Values estimated by a neural network for materials that may not exist

Ag2Si [Pnnm]; ML-r2SCAN; intrinsic resistivity at 300 K 14 micro-ohm cm
HfRu2 [Cmmm]; ML-r2SCAN; intrinsic resistivity at 300 K 22 micro-ohm cm
Sr2Ca2Ga2SiGe [P21/m]; ML-PBEsol + spin-orbit coupling; intrinsic resistivity at 300 K 99 micro-ohm cm
ScCu2Ru [Fm-3m]; ML-r2SCAN; intrinsic resistivity at 300 K 19 micro-ohm cm
Ba3Pd4P4 [Pmmm]; ML-PBEsol + spin-orbit coupling; intrinsic resistivity at 300 K 46 micro-ohm cm
EuOs2Al2 [I4/mmm]; ML-PBEsol; intrinsic resistivity at 300 K 29 micro-ohm cm
Mg9TiMn7N14 [P2/m]; ML-r2SCAN; intrinsic resistivity at 300 K 96 micro-ohm cm
Ca2InPt2 [Immm]; ML-PBEsol + spin-orbit coupling; intrinsic resistivity at 300 K 17 micro-ohm cm
ZrPd4U [Pmma]; ML-r2SCAN; intrinsic resistivity at 300 K 44 micro-ohm cm
K2YO2 [P-3m1]; ML-PBEsol; intrinsic resistivity at 300 K 6 micro-ohm cm
BaIn9FeNi [P4_332]; ML-r2SCAN; intrinsic resistivity at 300 K 46 micro-ohm cm
V4CrMn [P4/mmm]; ML-r2SCAN; intrinsic resistivity at 300 K 16 micro-ohm cm
NdMg5ZnCu4 [P4/mmm]; ML-r2SCAN; intrinsic resistivity at 300 K 14 micro-ohm cm
TiTaC2 [R-3m]; ML-PBEsol + spin-orbit coupling; intrinsic resistivity at 300 K 14 micro-ohm cm
ThCu2Sn2 [I4/mmm]; ML-r2SCAN; intrinsic resistivity at 300 K 30 micro-ohm cm
Ta2NbCo3Si3 [Amm2]; ML-r2SCAN; intrinsic resistivity at 300 K 108 micro-ohm cm